Throughout this document, values are a machine-learned model's estimates of what the named functional would produce, not calculations or measurements. Some random noise has been added.

The ML-estimated r2SCAN+rVV10 functional places the work of separation (relaxed separated slabs minus the joined interface, per unit area, with the impurity on its preferred side) for an interface holding S at 7.4 atoms per nm² between CuAu(101) and Ti-ended TiB2(0001) (aluminium diboride structure) (remark: this method has passed no lab check, and failed one on pairs that react) at about 0.8 J/m².
ML-estimated r2SCAN+rVV10 relaxed work of separation (impurity left on the energetically preferred surface) for the Nb(110)-on-HfSi(210) (FeB structure) interface carrying 5.7 atoms/nm² of P (remark: this method has passed no lab check, and failed one on pairs that react): 2.6 J/m².
The ML-estimated r2SCAN result for the relaxed interfacial work of separation of Sn(100) on Mo-ended SrMoO3(001) (cubic perovskite structure) with 0.40 ML of O between them (remark: not checked against measurements) is 0.4 J/m².
In the case of Li(110) in contact with N-ended ε-Fe2N-type Ta2N(-12-11) across an interface containing Cl at 2.0 atoms per nm² (remark: not checked against measurements), the work of adhesion (energy per area to part the interface into relaxed surfaces, leaving the impurity where the energy is lower) from ML-estimated r2SCAN is 2.1 J/m².
